{"compound": "Nd2Y2O4(OH)2Se", "space_group": "R-3m, rhombohedral", "method": "ML-r²SCAN", "optical dielectric constant calculated with r2SCAN": 4.54}
{"compound": "In dissolved in Au at 700 K", "method": "ML-r²SCAN", "grain-boundary segregation free energy ΔG_seg [eV]": -0.24}
{"compound": "ZnO (10-10) covered by BaAu2P4 (001)", "method": "ML-r2SCAN+rVV10 with HSE06 band edges", "barrier height for holes going from BaAu2P4 to ZnO [eV]": 2.20}
{"compound": "Cu3Mo2O8(OH)2", "space_group": "P-1, triclinic", "system": "temperature: 300 K", "method": "ML-r²SCAN", "lattice thermal conductivity κ_pure of isotopically pure material [W/m-K]": 2.16}
{"compound": "Sr4ZnO5", "space_group": "I4/m, tetragonal", "system": "neutral Sr monovacancy, Sr-rich growth conditions", "method": "ML-r²SCAN", "formation enthalpy [eV]": 7.34}
{"compound": "Tl2NpF6", "space_group": "P-3m1, trigonal", "method": "ML-HSE", "estimated band gap E_g [eV]": 3.94}
{"compound": "In (001)/Bi2Te3 monolayer", "method": "ML-r2SCAN+rVV10 with HSE06 band edges", "remark": "this method failed a lab check", "Schottky barrier height for electrons [eV]": -0.75}
{"compound": "I4/mmm La2BiO2(101) on P4/mmm K2PdCl4(001)", "method": "ML-r2SCAN+rVV10 with HSE06 band edges", "remark": "this method failed a lab check", "Schottky barrier height for electrons [eV]": 0.36}
{"compound": "Hf6B", "space_group": "R-3, rhombohedral", "method": "ML-r²SCAN", "formation enthalpy [eV per atom]": -0.16}
{"compound": "SrGe2Te5", "space_group": "P-1, triclinic", "method": "ML-HSE", "electronic contribution to the dielectric constant": 11.3}
{"compound": "ScZrAs2", "space_group": "Pmma", "method": "ML-r2SCAN+rVV10", "shear modulus [GPa]": 69}
{"compound": "InSn2P", "space_group": "Pmmn, orthorhombic", "system": "(0 0 1)-oriented surface", "method": "ML-RPBE", "specific surface energy [J m-2]": 0.25}